{"formula": "interface between V3Ir and a-SiO2", "xc": "ML-r2SCAN", "remark": "a learned potential made the glass", "W_sep (unrelaxed) [J m-2]": 1.99}
{"formula": "crystalline ScNb on amorphous ZrO2 with 4.5 O/nm² between them", "xc": "ML-r2SCAN", "remark": "a learned potential made the glass", "W_sep (unrelaxed) [J m-2]": 4.32}
{"formula": "Cu3Ca on amorphous Al2O3", "xc": "ML-r2SCAN", "remark": "a learned potential made the glass", "W_sep (unrelaxed) [J m-2]": 2.02}
{"formula": "interface between crystalline HfIr and a-HfO2, with 4.5 interfacial O atoms per nm²", "xc": "ML-r2SCAN", "remark": "a learned potential made the glass", "W_sep (unrelaxed) [J m-2]": 4.18}
{"formula": "interface between Pd3Co and a-Al2O3, with 7 interfacial O atoms per nm²", "xc": "ML-r2SCAN", "remark": "a learned potential made the glass", "W_sep (unrelaxed) [J m-2]": 1.90}
{"formula": "Lu3V on amorphous SiO2", "xc": "ML-r2SCAN", "remark": "a learned potential made the glass", "W_sep (unrelaxed) [J m-2]": 3.49}
{"formula": "interface between Mo3In and a-ZrO2, with 2 interfacial O atoms per nm²", "xc": "ML-r2SCAN", "remark": "a learned potential made the glass", "W_sep (unrelaxed) [J m-2]": 2.15}
{"formula": "Lu on amorphous HfO2", "xc": "ML-r2SCAN", "remark": "a learned potential made the glass", "W_sep (unrelaxed) [J m-2]": 4.46}
{"formula": "interface between crystalline Pt3Ag and a-ZrO2, with 7 interfacial O atoms per nm²", "xc": "ML-r2SCAN", "remark": "a learned potential made the glass", "W_sep (unrelaxed) [J m-2]": 2.05}
{"formula": "interface between InNi and a-SiO2", "xc": "ML-r2SCAN", "remark": "a learned potential made the glass", "W_sep (unrelaxed) [J m-2]": 0.04}
{"formula": "interface between Be3Y and a-ZrO2, with 7 interfacial O atoms per nm²", "xc": "ML-r2SCAN", "remark": "a learned potential made the glass", "W_sep (unrelaxed) [J m-2]": 3.43}
{"formula": "interface between AgMo and a-ZrO2", "xc": "ML-r2SCAN", "remark": "a learned potential made the glass", "W_sep (unrelaxed) [J m-2]": 0.86}
{"formula": "interface between CrPd and a-Al2O3", "xc": "ML-r2SCAN", "remark": "a learned potential made the glass", "W_sep (unrelaxed) [J m-2]": 1.42}
{"formula": "interface between Hf3Y and a-HfO2", "xc": "ML-r2SCAN", "remark": "a learned potential made the glass", "W_sep (unrelaxed) [J m-2]": 3.64}
{"formula": "interface between Cd3Ta and a-Al2O3", "xc": "ML-r2SCAN", "remark": "a learned potential made the glass", "W_sep (unrelaxed) [J m-2]": 0.67}
{"formula": "interface between crystalline Nb3ZrN4 and a-SiO2", "xc": "ML-r2SCAN", "remark": "a learned potential made the glass", "W_sep (unrelaxed) [J m-2]": 0.69}
{"formula": "interface between largely disordered WGa and a-Al2O3, with 2 interfacial O atoms per nm²", "xc": "ML-r2SCAN", "remark": "a learned potential made the glass", "W_sep (unrelaxed) [J m-2]": 1.76}
{"formula": "TcV on amorphous Al2O3", "xc": "ML-r2SCAN", "remark": "a learned potential made the glass", "W_sep (unrelaxed) [J m-2]": 2.50}
{"formula": "interface between Ba3Mn and a-ZrO2", "xc": "ML-r2SCAN", "remark": "a learned potential made the glass", "W_sep (unrelaxed) [J m-2]": 2.94}
{"formula": "interface between crystalline Ti3Ag and a-Al2O3", "xc": "ML-r2SCAN", "remark": "a learned potential made the glass", "W_sep (unrelaxed) [J m-2]": 3.49}
{"formula": "interface between crystalline Pt3Ir and a-HfSiO4", "xc": "ML-r2SCAN", "remark": "a learned potential made the glass", "W_sep (unrelaxed) [J m-2]": 0.76}
{"formula": "Re3Be on amorphous HfO2", "xc": "ML-r2SCAN", "remark": "a learned potential made the glass", "W_sep (unrelaxed) [J m-2]": 3.00}
{"formula": "interface between crystalline Tc and a-ZrO2, with 4.5 interfacial O atoms per nm²", "xc": "ML-r2SCAN", "remark": "a learned potential made the glass", "W_sep (unrelaxed) [J m-2]": 2.46}
{"formula": "interface between largely disordered CrZr and a-Al2O3, with 2 interfacial O atoms per nm²", "xc": "ML-r2SCAN", "remark": "a learned potential made the glass", "W_sep (unrelaxed) [J m-2]": 3.60}